ML-DFT (r2SCAN) gives amorphous aluminum titanium tantalum hafnium oxide (Ti/(Al+Ti+Ta+Hf) = 0.27, Ta/(Al+Ti+Ta+Hf) = 0.22, Hf/(Al+Ti+Ta+Hf) = 0.03) (remark: a learned potential made the glass) a DC dielectric constant of 15.3.
ML-r²SCAN with HSE06 band edges gives $\mathrm{v_{O}}$ in O$_7$PbV$_2$ (Pa$\bar{3}$, cubic) (optimal growth conditions for forming the defect) (remark: further charges may be stable) a formation energy ΔE$_f$ with the Fermi level at the center of the bandgap of 0.54 eV.
ML-DFT (r2SCAN) predicts that CsInMo$_2$O$_8$ (I422, tetragonal) has an electron band mass of 3.0 m₀.
ML-DFT (r2SCAN) gives Au$_5$In$_3$La$_4$SrV$_6$ (P2/m, monoclinic) a shear modulus G of 28.2 GPa.